{"compound": "SrCa2Br6", "space_group": "P-31m", "method": "ML-r2SCAN+U+rVV10", "electron density of states mass [m_e]": 0.62}